To the reader: each result here is what a machine-learned model estimates the named functional would give, not a calculation or measurement. Some random noise has been added.

In this work, the dopant segregation energy for the Nb3Ir/Si(111) interface with Be substituting for Si (remark: an idealized interface) at the ML-r2SCAN level is -2.2 eV.
Note on interstitial Fe at the interface between amorphous Si0.7Ge0.3O2 and Si(001) (remark: an idealized interface; a learned potential made the glass): bulk-to-interface segregation energy with ML-r2SCAN is -0.1 eV.
Modelling interstitial Hf where amorphous Lu0.8Nb0.2O1.7 meets Ge(001) (remark: an idealized interface; a learned potential made the glass) with ML-r2SCAN, one finds that the segregation energy (dopant energy at the best interface site minus that inside the semiconductor) is -6.1 eV.
If ML-r2SCAN is used for the Cr interstitial at an interface site in the La/Si(111) stack (remark: an idealized interface), the resulting minimum segregation energy (interface minus semiconductor interior, at the most favourable site) is -0.84 eV.
System: the Fe_i defect at the buried interface of Hf2Ni (relaxed from COD 1524523)-covered Si(001) (remark: an idealized interface); functional: ML-r2SCAN; interface segregation energy (referenced to the dopant inside the semiconductor, negative if the best interface site attracts it): about -2.4 eV.
